crystal  functional  remark  electron barrier [eV]
YPd3 on Si(111), with segregated Ge  ML-r2SCAN with HSE06 band edges  this method failed a lab check  0.57